Estimates from a network trained on simulations for known or invented materials

With ML-r2SCAN, we obtain for CrGeMn$_{2}$Se$_{6}$ in No. 146 a bulk modulus of 68 GPa.

With ML-r2SCAN, we obtain for amorphous Sr$_{0.36}$Mg$_{0.33}$Si$_{0.31}$O$_{1.31}$ (remark: a learned potential made the glass) a predicted gap with tail states of 3.99 eV.

With ML-r²SCAN+rVV10, we obtain for Fd-3m ZrMo2(100) on Fm-3m BaTe(100) (remark: this method failed a lab check) a work of separation of 1.43 J/m².

Calculations on the (041) surface of SrCoGe2 in Cmcm with ML-r2SCAN yield a work function of 3.36 eV.

With ML-r2SCAN, we obtain for the neutral V$_{\mathrm{O}}$ defect in Au$_{2}$EuO$_{16}$S$_{4}$ in No. 12 (O-rich) a formation energy of 1.61 eV.

With ML-r²SCAN+rVV10, we obtain for the TaN(110)/single-layer arsenene junction a unrelaxed work of separation of 3.05 J/m².

Calculations on Au$_{4}$CaEu in No. 216 with ML-r2SCAN yield a predicted band gap of 0.00 eV.

Calculations on amorphous H$_{25}$Si$_{54}$W$_{21}$ (density 1.885 g/cm³) with ML-r²SCAN+rVV10 (remark: a learned potential made the glass) yield a formation energy of 0.21 eV/atom.

Calculations on Ti$_{3}$Rh/amorphous ZrO$_{2}$ with ML-r2SCAN (remark: a learned potential made the glass) yield a unrelaxed work of separation of 4.18 J/m².

With ML-r²SCAN+rVV10, we obtain for amorphous ScLaSiO$_{x}$N$_{y}$ (Sc:La:Si = 49:30:21, O:N = 71:29) (remark: a learned potential made the glass) a formation energy of -3.02 eV/atom.

Calculations on BaGa$_{2}$Se$_{4}$ in No. 97 with ML-r²SCAN+rVV10 yield an electron effective mass of 0.36 m_e.

With ML-r²SCAN with HSE06 band edges, we obtain for the Sn$_{\mathrm{Mn}}$ defect in LiMnPaS$_{4}$ in No. 74 (in the growth that favours it most) (remark: further charges may be stable) a formation energy with Fermi level in mid gap of 0.34 eV.

Calculations on Ni in dilute solid solution in face-centered cubic magnesium metal with ML-r2SCAN yield a heat of solution from its element of 0.30 eV.

With ML-HSEsol, we obtain for FeLaTe$_{2}$ in No. 11 (remark: without LO-TO splitting) a highest zone-center phonon of 220 cm-1.

With ML-r²SCAN+rVV10 with HSE06 band edges, we obtain for F on P's site in LaSiP3 in Pna21 (in the growth that favours it most) (remark: further charges may be stable) a formation energy with Fermi level in mid gap of 1.46 eV.

With ML-HSE06 with spin–orbit coupling, we obtain for CdS/In0.5Ga0.5P on GaAs(001) (remark: this method failed a lab check) an electron barrier from the first layer into the second of 0.72 eV.

Calculations on AgSi/amorphous HfO$_{2}$ with ML-r2SCAN (remark: a learned potential made the glass) yield a unrelaxed work of separation of 1.26 J/m².

Calculations on amorphous Si$_{0.49}$B$_{0.33}$Al$_{0.18}$O$_{1.745}$ with ML-r2SCAN (remark: a learned potential made the glass) yield a static dielectric constant of 4.08.

With ML-r2SCAN, we obtain for Co$_{2}$Ga$_{3}$Ni$_{2}$Sc$_{2}$(010) in No. 23 a surface energy of 1.67 J/m2.

Calculations on HfMgO$_{6}$Te in No. 149 with ML-r2SCAN (remark: without LO-TO splitting) yield a highest zone-center phonon of 710 cm-1.

With ML-r2SCAN, we obtain for La$_{3}$O$_{2}$Pb(101) in No. 139 a surface energy of 0.82 J/m2.

Calculations on Se$_{4}$Sr$_{5}$Te(001) in No. 71 with ML-r²SCAN+rVV10 yield a surface energy of 0.61 J/m2.

Calculations on CdZnTe$_{2}$(001) covered by Ni with ML-r2SCAN yield an interface energy of 1.25 J/m².

Calculations on a Sr$_{0.5}$Pb$_{0.5}$HfO$_{3}$/Sr$_{0.5}$Ca$_{0.5}$ZrO$_{3}$ heterostructure, strained to Sr$_{0.5}$Pb$_{0.5}$TiO$_{3}$ (001) with an ML model of a dielectric-dependent hybrid with spin–orbit coupling (remark: this method failed a lab check) yield a hole barrier from the first layer into the second of 1.30 eV.